{"compound": "Ta(110) deposited on CdF2(111)", "method": "ML-r2SCAN+rVV10 with HSE06 band edges", "Ec − EF at the interface [eV]": 0.2}